Machine-learning estimates, not calculations

ML-predicted r2SCAN predicts that diffusing As interstitials carrying total charge +5 in GeO2 (α-quartz) has a migration barrier of 1.51 eV. ML-HSE06 predicts that the nearest-neighbour configuration of C on the O sublattice and one Ba atom in place of a host Mg atom in MgO (Fm-3m) has a binding energy (positive if they attract) (Ba_Mg(0) + C_O(-1) → Ba_Mg–C_O(-1)) of 0.32 eV. surrogate HSE06 gives Zr on Al's site next to interstitial Mn in α-Al2O3 a reaction energy gain for Zr_Al(0) + Mn_i(0) → Zr_Al–Mn_i(0) of 1.24 eV. surrogate HSE06 gives Cu on the Ga sublattice immediately neighbouring C substituting for N in wurtzite GaN (remark: shallow levels aren't counted) a CBM-referenced depth of ε(+4/+3) of 2.98 eV. surrogate HSE06 predicts that a single Fe interstitial immediately neighbouring N at a site normally held by Si in silicon has a binding energy (positive if they attract) (N_Si(0) + Fe_i(0) → N_Si–Fe_i(0)) of 1.31 eV. ML-HSE06 predicts that an arsenic atom occupying a hafnium site beside aluminum in place of one hafnium atom in monoclinic HfO2 (remark: shallow levels aren't counted) has a E(0/-2) − E_VBM of 3.49 eV. ML-estimated HSE06 predicts that substitutional Si on the In site next to one Ba atom in place of a host In atom in crystalline InGaZnO4, with Ga and Zn ordered in rows (remark: shallow levels aren't counted) has a thermodynamic charge transition level (+1/0) from the valence band of 0.69 eV. surrogate r2SCAN predicts that nitrogen migration by the vacancy mechanism in ZrO2 (P42/nmc) (tetragonal, on O's site, paired with a vacancy of O, charge -1) has a diffusion barrier of 2.3 eV. ML-estimated HSE06 predicts that interstitial K beside Sn at a Ga site in beta-Ga2O3 (C2/m) has a binding energy of the neutral pair of -0.38 eV. surrogate HSE06 gives substitutional Zr on the La sublattice next to a H_i interstitial in hexagonal La2O3 (remark: shallow levels aren't counted) a thermodynamic charge transition level (-1/-2) from the valence band of 5 eV. ML-HSE06 predicts that the 1NN complex of Al on the Ti sublattice with Cl occupying one O site in rutile TiO2 (remark: shallow levels aren't counted) has a ε(+2/0) above the valence band maximum of 0.53 eV. surrogate HSE06 gives the Lu_B-C_i pair in BN (F-43m) (remark: shallow levels aren't counted) a transition level above valence band (+2/+1) of 1.12 eV.